Estimates for ideal, clean interfaces

| crystal | functional | remark | interfacial work of separation [J/m²] |
|---|---|---|---|
| cubic niobium monoxide (100)/tetragonal chromium dioxide (100) | surrogate r2SCAN+rVV10 | - | 3.54 |
| monoclinic CuAl(001)/cubic tin telluride (100) | surrogate r2SCAN+rVV10 | this method failed a lab check: work of separation | 1.38 |
| P21/m ZrTe3(10-1) on Pm-3m ScPt(110) | surrogate r2SCAN+rVV10 | - | 1.71 |
| rhombohedral RbSmS2(0001)/rhombohedral Sb2TeSe2(0001) | surrogate r2SCAN+rVV10 | - | 0.27 |
| orthorhombic ditungsten carbide (111)/antifluorite magnesium silicide (110) | surrogate r2SCAN+rVV10 | this method failed a lab check: work of separation | 2.87 |
| cubic FeNi3(110)/body-centered tetragonal indium(101) | surrogate r2SCAN+rVV10 | - | 2.86 |
| tetragonal tin dioxide (100)/rhombohedral gallium borate (10-11) | surrogate r2SCAN+rVV10 | - | 1.07 |
| marcasite-type nickel diantimonide (010)/cubic scandium monosulfide (100) | surrogate r2SCAN+rVV10 | - | 1.02 |
| hexagonal Y5Ge3(0001)/hexagonal Ta4AlC3(0001) | surrogate r2SCAN+rVV10 | - | 3.41 |
| fcc palladium(100)/titanium dioxide (112) (I41/amd) | surrogate r2SCAN+rVV10 | this method failed a lab check: work of separation | 1.04 |
| cubic scandium monosulfide (100)/cubic trivanadium silicide (100) | surrogate r2SCAN+rVV10 | - | 1.92 |
| hexagonal ruthenium(10-11)/tetragonal zirconia(101) | surrogate r2SCAN+rVV10 | this method failed a lab check: work of separation | 1.7 |
| Fm-3m Au(110) on P6/mmm TiB2(10-11) | surrogate r2SCAN+rVV10 | - | 2.88 |
| P21/m ZrTe3(001) on Fd-3m HfW2(100) | surrogate r2SCAN+rVV10 | - | 2.33 |
| R-3m Al4C3(0001) on P63mc PbI2(0001) | surrogate r2SCAN+rVV10 | - | 0.26 |
| rhombohedral antimony(01-15)/hexagonal NbAu2(10-10) | surrogate r2SCAN+rVV10 | - | 2.49 |
| orthorhombic zirconium digermanide (010)/stannite silver zinc tin sulfide (001) | surrogate r2SCAN+rVV10 | this method failed a lab check: work of separation | 1.59 |
| L12 trinickel silicide (110)/cubic rhodium silicide (110) | surrogate r2SCAN+rVV10 | - | 4.55 |
| Fd-3m ZnCr2O4(100) on R-3m KSmS2(10-14) | surrogate r2SCAN+rVV10 | - | 1.3 |
| CuAu(101) on Ga2O3(100) (β-gallia structure) | surrogate r2SCAN+rVV10 | this method failed a lab check: a work of adhesion's change between two substrates | 0.81 |
| titanium aluminide (101)/B-terminated magnesium diboride (10−14) | surrogate r2SCAN+rVV10 | this method has passed no lab check, and failed one on pairs that react | 2.64 |
| aluminum(001)/Re-terminated rhenium diboride (0001) | surrogate r2SCAN+rVV10 | this method has passed no lab check, and failed one on pairs that react | 4.53 |
| tetragonal molybdenum dioxide (101)/rocksaline MgMoN2(0001) | surrogate r2SCAN+rVV10 | this method failed a lab check: work of separation | 2.84 |
| cubic ZrRu(110)/orthorhombic iron monoboride (001) | surrogate r2SCAN+rVV10 | - | 3.83 |
| hexagonal NdGa2(0001)/rhombohedral bismuth telluride (0001) | surrogate r2SCAN+rVV10 | this method failed a lab check: work of separation | 1.75 |
| I4/m Ti5Te4(100) on P-6m2 WN(0001) | surrogate r2SCAN+rVV10 | - | 1.87 |
| CsCl-type LiTl(111)/layered lithium niobite (0001) | surrogate r2SCAN+rVV10 | this method failed a lab check: work of separation | 1.29 |
| titanium(0001)/calcium tungstate (112) | surrogate r2SCAN+rVV10 | this method failed a lab check: a work of adhesion's change between two substrates | 2.32 |
| tetragonal Cr5B3(112)/trigonal lanthanum oxyselenide (01-11) | surrogate r2SCAN+rVV10 | this method failed a lab check: work of separation | 1.85 |
| CrB-type nickel monoboride (111)/cubic lanthanum monotelluride (100) | surrogate r2SCAN+rVV10 | - | 1.84 |
| P6/mmm HfB2(0001) on Pnma YAlO3(001) | surrogate r2SCAN+rVV10 | this method failed a lab check: work of separation | 2.42 |
| cubic ZrRu(110)/rhombohedral Pt3Te4(0001) | surrogate r2SCAN+rVV10 | - | 2.14 |